In place of calculations or measurements, all entries below give a machine-learned model's estimate of what the named method would yield. Some random noise has been added.

Using ML-HSE06, we find that the neutral binding energy (referenced to the two isolated neutral defects, positive if pairing is favoured) for interstitial Al and La on the Zn sublattice side by side in ZnO (P63mc) is -0.4 eV.
Result for the V_Zr defect immediately neighbouring Sc on the Si sublattice in ZrSiO4 (I41/amd) (remark: all defects neutral), ML-HSE06 level, pair binding energy: 2.0 eV.
With the ML-HSE06 functional, the neutral-state binding energy for substitutional Hf on the B site with Ca substituting for B as its nearest neighbour in BN (F-43m) works out to 3.91 eV.
The pair stabilization energy (energy saved by combining two neutral defects into a neutral complex) that ML-HSE06 assigns to the Mn_Zr substitutional defect adjacent to C on the O sublattice in monoclinic ZrO2 is 2.7 eV.
With the ML-HSE06 functional, the pairing energy (isolated neutral defects minus neutral pair, positive if bound) for interstitial W and one Nb atom in an interstitial position on neighbouring sites in AlAs (F-43m) works out to about 1.4 eV.
At the ML-HSE06 level, the neutral binding energy (referenced to the two isolated neutral defects, positive if pairing is favoured) for bulk hexagonal BN containing a single Ag interstitial and Co substituting for B as nearest neighbours is 2.3 eV.
We consider rhombohedral LaAlO3 containing substitutional Si on the O site and one S atom in an interstitial position as nearest neighbours (remark: all defects neutral), for which the ML-HSE06 defect-pair binding energy is about 4.2 eV.
ML-HSE06 pair dissociation energy (energy needed to split the neutral pair into isolated neutral defects) for the 1NN complex of substitutional Se on the S site with substitutional Pd on the Zn site in zinc-blende ZnS: 0.91 eV.
The defect-pair binding energy (all species neutral, positive for attraction) obtained with ML-HSE06 for the nearest-neighbour configuration of the Fe_i defect and a single Br atom replacing N in cubic BN is -0.34 eV.
The ML-HSE06 data give the neutral-state binding energy for As substituting for O and Bi at a site normally held by O in adjacent positions in the La2O3 lattice as 1.3 eV.
The table lists the ML-HSE06 complex binding energy (sum of the two neutral formation energies minus that of the neutral pair) for substitutional Sb on the Ti site as a nearest neighbour of one Zr atom in an interstitial position in rutile TiO2 as -1.1 eV.
Applied to a single B vacancy as a nearest neighbour of substitutional Ba on the B site in zinc-blende BAs, ML-HSE06 gives the binding energy (neutral pair relative to its separate neutral parts, positive if bound) as 3.4 eV.
For the pair binding energy (energy of the isolated neutral defects minus that of the neutral pair) of substitutional Cr on the Zn site directly beside Be occupying one Zn site in crystalline InGaZnO4, with Ga and Zn ordered in rows, ML-HSE06 yields about 1.3 eV.
